All values below are estimates from a machine-learned model of what the named method would give, not calculations or measurements. Some random noise has been added.

Result for the dopant-decorated vacancy Sn3V in diamond-cubic Ge (Fd-3m) (remark: all defects neutral), ML-estimated HSE level, cumulative binding energy: 1.46 eV.
At the ML-estimated HSE level, the trap binding energy (last interstitial only, all species neutral, positive if trapped) for an extra Cu atom between lattice sites added to the N3V cluster in diamond cubic Si (Fd-3m) is about 1.8 eV.
For Ag (001) deposited over a sheet density of 8.8e14 F atoms per cm² on tetragonal zirconia-type ZrO2 (101) (remark: this method failed a lab check: a work of adhesion's change between two substrates), the ML-estimated r2SCAN+rVV10 relaxed film-substrate work of separation is about 1.2 J/m^2.
In ML-estimated r²SCAN, the relaxed separation work associated with Pt (111) on Ni2B (101) with 12.6 H atoms per square nanometre trapped beneath the film (remark: not checked against measurements) is 2.22 J/m^2.
